material=La1 Na3 P2, property=ML-estimated ionization energy, value=3.32 eV